Properties predicted by machine learning for real and hypothetical materials (not calculations).

NdP5 (P21/m), P on Nd's site / ML-r²SCAN with HSE06 band edges (remark: further charges may be stable; 4f levels left out) / transition level above valence band (0/-1): 0.8 eV
(110)-oriented SnSiS4 surface (I-4), from the bulk band edges / ML-hybrid DFT (HSE06) / ionization energy: 7.3 eV
(100)-oriented CaTe surface (Fm-3m) / ML-r²SCAN+rVV10 / ionization energy: 4.9 eV
Fm-3m NaCl(100) on I4/mmm Na2HgO2(001) / ML-r²SCAN+rVV10 (remark: this method failed a lab check) / work of separation: 0.3 J/m²
Ca2Cu5Au5 (Pmmm), neutral vacancy on the Cu sublattice (V_{Cu}), Cu-rich / ML-DFT (r2SCAN) / formation energy: 0.7 eV
TiTaCrIr (Pmmm) / ML-DFT (r2SCAN) / estimated band gap: 0.0 eV
Hf3Ti9Tl4N8 (P63/mmc) / ML-DFT (r2SCAN) / estimated band gap: 0.0 eV
Ba0.5Pb0.5Hf0.5Ti0.5O3/Ba0.5Sr0.5Zr0.75Sn0.25O3 heterojunction, (001) orientation, at the in-plane lattice constant of SrZr0.5Hf0.5O3 / an ML model of a dielectric-dependent hybrid + spin-orbit coupling (remark: this method failed a lab check) / electron barrier from the first layer into the second: 1.5 eV
(10-11)-oriented MoO3 surface (R-3) / ML-DFT (r2SCAN) / ionization energy: 8.5 eV
NiSi(111) [Pnma]/BaMoO4(001) [I4_1/a] / ML-r²SCAN+rVV10 (remark: this method failed a lab check) / work of separation: 1.0 J/m²
AgAsMo2O8 (C2/m), interstitial Ag diffusion, ion charge: 1, path: the easiest / ML-r²SCAN on a learned potential's paths / migration barrier: 0.6 eV
BaSiS3 (Pnma) / ML-DFT (r2SCAN) / static dielectric constant: 10
Ba4Cr6Fe10CoO36 (C2/c) / ML-r²SCAN+U / shear modulus: 61 GPa
RbCr(SO4)2 (P-3) / ML-r²SCAN+U (remark: without LO-TO splitting) / highest zone-center phonon frequency: 1271 cm-1
Co2VS5(SH) (Pmn2_1) / ML-r²SCAN, quasi-harmonic to first order / mean linear thermal expansion at 300 K by r2SCAN: 11 10⁻⁶/K
CuSc2O4 (I4_1/amd) / ML-DFT (r2SCAN) (remark: without LO-TO splitting) / highest zone-center phonon frequency: 640 cm-1